formula  space group  theory  result
CaGe2NiPt  P4/nmm  ML-DFT-r2SCAN  plasma frequency 4.7 eV
BaCu3Pt2Ru4W2  Cm  ML-DFT-r2SCAN  plasma frequency 3.1 eV
Sc2Rh3Sn5  Ibam  ML-DFT-r2SCAN  plasma frequency 2.4 eV
Ce6RhN4  I4/mmm  ML-DFT-r2SCAN  plasma energy in r2SCAN 2.3 eV
Sc5Cu4Pt  P4/mmm  ML-DFT-r2SCAN  plasma frequency 5.0 eV
CoZn3  I4/mmm  ML-DFT-r2SCAN  plasma frequency 3.6 eV
Cu2Ge2Ti  I4/mmm  ML-DFT-r2SCAN  plasma frequency 3.5 eV
ordered Hf1.5Zr0.5SnC  P3m1  ML-DFT-r2SCAN  plasma frequency 5.0 eV
AgIrMg2  P4/mmm  ML-DFT-r2SCAN  plasma frequency 5.9 eV
Au2HoSi2  I4/mmm  ML-DFT-r2SCAN  plasma frequency 5.0 eV
La4Sb2Sn  P4_2/mbc  ML-r2SCAN+rVV10  plasma frequency 1.9 eV
Cu3Lu2Pt4  C2/m  ML-DFT-r2SCAN  plasma frequency 4.2 eV